A fitted model's guesses for real and hypothetical materials

With ML-r2SCAN+rVV10, we obtain for yttrium telluride (Y₃Te₂) (P-3m1) a shear modulus of 27.8 GPa. With ML-r2SCAN+rVV10, we obtain for rubidium sodium lead oxide (RbNaPbO₃) (P2₁/m) (remark: without LO-TO splitting) a highest zone-center phonon of 546 cm⁻¹. With ML-r2SCAN, we obtain for Mg₃Sc₃Zn₈Cr₂ intermetallic (P4/mmm) a bulk modulus of 73 GPa. Calculations on Cr on Sc's site in ScOCl (Pmmn) with ML-r2SCAN+rVV10 with HSE06 band edges (remark: further charges may be stable) yield a transition level above valence band (+1/0) of 1.56 eV. Calculations on LiVPO₄ (Cmcm) with ML-r2SCAN+U yield a hole mass of 12.8 m_e. With ML-r2SCAN, we obtain for a Si₃CuZn₂(110) slab (Cmmm) a surface energy of 0.85 J/m². Calculations on non-crystalline Si₂₀.₈Y₁₀.₄La₄.₇O₆₄.₂ with ML-HSE06 (remark: a learned potential made the glass) yield an estimated gap with tail states of 5.79 eV. Calculations on RbAsO₃ (I4₁/a) with ML-r2SCAN yield an electronic permittivity by r2SCAN of 2.45. With ML-HSE06, we obtain for Ir on O's site in C9H7NO4Zn (C2/c) (remark: further charges may be stable) a transition level above valence band (+1/0) of 1.49 eV. Calculations on the (001) surface of Ba₃Mg intermetallic (P4/mmm) with ML-r2SCAN yield a work function of 2.42 eV. With ML-r2SCAN, we obtain for Ba₉Ca₁₇P₆PdO₄₂ (P3₂21) a shear modulus of 49 GPa. With ML-r2SCAN+U, we obtain for a neutral Sc vacancy in NiScAlO4 (Imma) (Sc-rich) a formation energy of 12.72 eV. With ML-RPBE, we obtain for the (101) surface of Ni₂Pt₃ intermetallic (Pmm2) an adsorption energy of N by RPBE of 0.34 eV. Calculations on the (011) surface of MgAu₂Al₂ intermetallic (Pmmn) with ML-r2SCAN yield a work function of 4.00 eV. Calculations on Ru(0001) on BiOCl(001) (matlockite structure) with ML-r2SCAN+rVV10 with HSE06 band edges yield an electron barrier of -0.06 eV. Calculations on SrHf0.5Sn0.5O3/Ba0.5Pb0.5ZrO3 on SrTiO3(001) with an ML model of a dielectric-dependent hybrid with spin–orbit coupling (remark: this method failed a lab check) yield an electron barrier from the first layer into the second of -1.72 eV. With ML-r2SCAN+rVV10, we obtain for non-crystalline La₃₁.₇Si₆.₉O₆₁.₄ (remark: a learned potential made the glass) a density of 5.79 g/cm³. With ML-r2SCAN, we obtain for La solute in Ni at 650 K a free energy of segregation to grain boundaries of -2.20 eV. Calculations on Zr4Cd2O (C2/m) with ML-HSE06 yield an estimated band gap of 0.00 eV. With ML-r2SCAN+rVV10, we obtain for amorphous Zn43In31Ga26 oxide (remark: a learned potential made the glass) a density of 5.94 g/cm³. With ML-r2SCAN+rVV10, we obtain for the LaZn₅(0001)/monoclinic HfO₂(11-1) interface (remark: this method failed a lab check) a work of separation of 1.13 J/m². With ML-HSE06, we obtain for MoO(PO4) (P-1) an electronic permittivity of 3.85. Calculations on the (100) surface of AgCuCdSiTe4 (I-4) with ML-r2SCAN+rVV10 yield an ionization energy of 4.95 eV. With ML-r2SCAN, we obtain for Pr₃Sc₃Si₂Ge₂Se₁₆Br₂ (C2/m) (temperature: 300 K) an isotopically pure lattice thermal conductivity of 0.74 W/(m K).